# ML estimates for real and hypothetical materials

LaY2ScS6 [No. 5], evaluated at temperature T = 300 K by ML-r²SCAN+rVV10 → isotope-pure lattice thermal conductivity (LTC) 2.60 W/m-K